A fitted model's guesses for real and hypothetical materials.

Within ML-r²SCAN, AgPdIrF6 (P4_2nm, #102) is found to have a CBM effective mass of 11.4 mₑ.
Cr2Ru2I3Cl9 (C2/m, #12) was studied in ML-r2SCAN+U, where its CBM effective mass equals 9.1 mₑ.
RbK2GeSe3 (C2/m, #12) was studied in ML-r2SCAN+rVV10, where its CBM effective mass equals 0.69 mₑ.
Within ML-r2SCAN+U, La2BeSnO7 (Imma) is found to have a CBM effective mass of 1.56 mₑ.
Within ML-r2SCAN+U, Ni5MnF8 (Cmmm, #65) is found to have a CBM effective mass of 1.12 mₑ.
BaMgSi2P4 (I-4, #82) was studied in ML-r²SCAN, where its CBM effective mass equals 0.40 mₑ.
Within ML-r²SCAN, RbS2 (Pnma, #62) is found to have a CBM effective mass of 1.35 mₑ.
Within ML-r²SCAN, Lu2Zn2S2O3 (P-1) is found to have a CBM effective mass of 0.36 mₑ.
Within ML-r²SCAN, K3Sr2Ca2Bi3F20 (I41/amd) is found to have a CBM effective mass of 2.24 mₑ.
ZnTiSb(PO4)3 (Pnma, #62) was studied in ML-r²SCAN, where its CBM effective mass equals 15.3 mₑ.
C10H16Br2N4 (C2/c, #15) was studied in ML-r2SCAN+rVV10, where its CBM effective mass equals 4.4 mₑ.
C6H8FeKBr3O10 (P2/c, #13) was studied in ML-r2SCAN+U+rVV10, where its CBM effective mass equals 12.0 mₑ.
C6H7BrCs2O3Pb (P2_1/c, #14) was studied in ML-r2SCAN+rVV10, where its CBM effective mass equals 1.82 mₑ.
Within ML-r2SCAN+U, Ag2Li3FeS4 (Ibam, #72) is found to have a CBM effective mass of 10.4 mₑ.
Within ML-r2SCAN+rVV10, Sr2ScInTe5 (Imm2, #44) is found to have a CBM effective mass of 0.39 mₑ.
C13H14N2O (P-1) was studied in ML-HSE06 with spin-orbit coupling where it matters, over all directions, where its CBM effective mass equals 4.9 mₑ.
NaNpUO6 (C2/m, #12) was studied in ML-r²SCAN, where its CBM effective mass equals 8.0 mₑ.
C10H10F6Ba2Ti (Ibam, #72) was studied in ML-r2SCAN+rVV10, where its CBM effective mass equals 16.7 mₑ.
RbFeIO6 (C2, #5) was studied in ML-r2SCAN+U, where its CBM effective mass equals 6.7 mₑ.
Within ML-r2SCAN+rVV10, Na2PuCl6 (P-1, #2) is found to have a CBM effective mass of 20.5 mₑ.
Within ML-r²SCAN, SrPtTeO6 (P312, #149) is found to have a CBM effective mass of 2.30 mₑ.
BeZn3O4 (P3m1, #156) was studied in ML-r²SCAN, where its CBM effective mass equals 0.30 mₑ.
LaYOsO5 (Cc, #9) was studied in ML-HSE06 with spin-orbit coupling where it matters, over all directions, where its CBM effective mass equals 3.1 mₑ.
Within ML-r2SCAN+rVV10, NiGeS3 (P-43n, #218) is found to have a CBM effective mass of 1.44 mₑ.